Surrogate-model predictions

Crystal & Space group & System & Method & Migration barrier [eV] \\
\hline
SiC & P63mc & migration of the Ti interstitial, 4H, q = +1 & estimated HSE06 & 2.97 \\
ZrO2 & P21/c & Al migration by the vacancy mechanism, monoclinic, on Zr's site, paired with a vacancy of Zr, charge -5 & ML-predicted r²SCAN & 2.31 \\